However they are worded, all statements below give machine-learned estimates of the named method's results, not calculations or measurements. Some random noise has been added.

If you need the energy of segregation (dopant at the optimal interface site minus dopant in the semiconductor) for a single P atom replacing Si at the BaGe/Si(001) interface (remark: an idealized interface), ML-r2SCAN gives about -1.5 eV.
The ML-r2SCAN functional places the dopant segregation energy (best interface site relative to the semiconductor interior, negative if the interface is preferred) for Co at an interstitial site at an interface site in the NiGa/Si(001) stack (remark: an idealized interface) at about -2.2 eV.
What does ML-r2SCAN give for the segregation energy (negative when the best interface site is more stable than a site inside the semiconductor) of the TiIr3/Si(001) heterointerface hosting the Pd interstitial (remark: an idealized interface)? about -1.5 eV.
The ML-r2SCAN value of the energy of segregation (dopant at the optimal interface site minus dopant in the semiconductor) for In occupying one Ge site at the Bi/Ge(001) interface (remark: an idealized interface) is -0.8 eV.
For the interface segregation energy (lowest-energy interface site minus semiconductor bulk site) for one Ni atom in an interstitial position where V3Sn (relaxed from COD 1540204) meets Si(111) (remark: an idealized interface), the ML-r2SCAN value is -1.1 eV.
The solute segregation energy (energy with the dopant at its preferred interface site less that with it in the semiconductor) for one As atom in place of a host Si atom at the junction of TiN (rock salt) and Si(110) (remark: an idealized interface), according to ML-r2SCAN, is -1.4 eV.
ML-r2SCAN predicts the dopant segregation energy (best interface site relative to the semiconductor interior, negative if the interface is preferred) for B on the Si sublattice at an interface site in the Ti2In5 (relaxed from COD 7222709)/SiGe(001) stack (remark: an idealized interface) to be -0.6 eV.
Note that the ML-r2SCAN bulk-to-interface transfer energy (dopant energy at the best interface site minus that in the semiconductor) for Te at a site normally held by Si where V3Si (A15) meets SiGe(001) (remark: an idealized interface) is about -1.72 eV.
Modelling S occupying one Si site located at the SiGe(001)/Sr5Ge3 boundary (remark: an idealized interface) with ML-r2SCAN, one finds that the segregation energy (final minus initial energy as the dopant leaves the semiconductor interior for the best interface site) is about -1.3 eV.
With ML-r2SCAN, the interface segregation energy (lowest-energy interface site minus semiconductor bulk site) for one Ru atom in an interstitial position at the interface of Ge(001) with an overlayer of TaCr2 (relaxed from COD 1527318) (remark: an idealized interface) is -2.6 eV.
